Estimates for ideal, clean interfaces

| Compound | Functional | Remark | Separation work [J/m²] |
|---|---|---|---|
| β-W(100) deposited on tetragonal ZnGeAs$_{2}$(100) | estimated r²SCAN+rVV10 | this method failed a lab check: work of separation | 3.15 |
| C2/m Hf2Te(001) on I4/mmm Gd2BiO2(101) | estimated r²SCAN+rVV10 | - | 1.2 |